crystal, space group, method, estimated SOC-corrected minimum direct gap [eV]
Ti2Pt2InBi, P-1, ML-HSE, 1.01